Estimated by a model fitted to DFT

{"compound": "P6/mmm SrPd5(11-21) on P-6m2 MoP(10-11)", "method": "surrogate r2SCAN+rVV10", "work of separation W_sep [J/m²]": 3.1}